Machine-learning estimates, not calculations

At the ML-r²SCAN+rVV10 level, Fm-3m ScSb(100) on Imma BaPbO3(121) (remark: this method failed a lab check: work of separation) shows an interface separation energy of 2.6 J/m2.

According to ML-r²SCAN+rVV10, Zr₃O(10-11)/LiBr(100) (remark: this method failed a lab check: work of separation) has an interface separation energy of 0.7 J/m2.

At the ML-r²SCAN+rVV10 level, ZrS₃(001)/TaRuSb(110) shows an interface separation energy of 1.5 J/m2.

According to ML-r²SCAN+rVV10, RbLaO₂(10-14)/AlP(110) has an interface separation energy of 0.9 J/m2.

At the ML-r²SCAN+rVV10 level, AcH₂(111)/PdHg(110) shows an interface separation energy of 2 J/m2.

At the ML-r²SCAN+rVV10 level, ScAs(100)/Zr₃Ge(100) shows an interface separation energy of 2.2 J/m2.

At the ML-r²SCAN+rVV10 level, CuAu(101) on MoO3(100) (molybdite structure) (remark: this method failed a lab check: a work of adhesion's change between two substrates) shows a work of interfacial separation per unit area of 0.7 J/m2.

According to ML-r²SCAN+rVV10, P42/mnm CoGa3(100) on I41/amd MoB(001) has an interface separation energy of 3.1 J/m2.

At the ML-r²SCAN+rVV10 level, PbSb₂O₆(10-12)/Na₃AgO₂(001) shows an interface separation energy of 1.6 J/m2.

At the ML-r²SCAN+rVV10 level, Pm-3n V3Si(111) on P-3m1 La2O3(0001) (remark: this method failed a lab check: work of separation) shows an interface separation energy of 2.6 J/m2.

According to ML-r²SCAN+rVV10, the interface between Sn(100) and orthorhombic perovskite-type LaGaO₃(100) (remark: this method failed a lab check: a work of adhesion's change between two substrates) has a work of interfacial separation per unit area of 0.8 J/m2.

At the ML-r²SCAN+rVV10 level, Cr₃Si(110)/MgAl₂O₄(110) (remark: this method failed a lab check: work of separation) shows an interface separation energy of 2.1 J/m2.